| formula | space group | functional | remark | result |
|---|---|---|---|---|
| amorphous Lu$_2$O$_3$-Al$_2$O$_3$ (molar ratio 50:50) | - | ML-DFT-r2SCAN | a learned potential made the glass | static dielectric constant 11.9 |
| monoclinic Y$_3$Sn$_2$Mo$_6$Se$_6$S$_8$ | C2/m, no. 12 | ML-DFT-r2SCAN | - | formation energy -1.15 eV per atom |
| orthorhombic LaYO$_3$(100) deposited on tetragonal LaOBr(001) | - | ML-r²SCAN+rVV10 with HSE06 band edges | - | valence offset (film less substrate) 0.95 eV |
| monoclinic Mg$_2$ZnIn$_2$GaF$_{15}$ | Cm, no. 8 | ML-r²SCAN+rVV10 | - | estimated band gap 4.69 eV |
| cubic BaRhGa$_3$ | Pm$\bar{3}$m, no. 221 | ML-DFT-r2SCAN | - | estimated band gap 0.00 eV |
| a-Si$_{0.5}$Ta$_{0.5}$O$_{1.93}$N$_{0.21}$ on top of Si | - | ML-r²SCAN with hybrid band edges | a learned potential made the glass; this method failed a lab check | electron barrier 0.91 eV |
| tetragonal Cu$_5$C$_7$Se$_6$ | P$\bar{4}$m2, no. 115 | ML-r²SCAN+rVV10 | - | shear modulus 40.0 GPa |
| monoclinic H$_{24}$C$_8$BrN$_2$F | Cm, no. 8 | ML-DFT-r2SCAN | - | bulk modulus 13.5 GPa |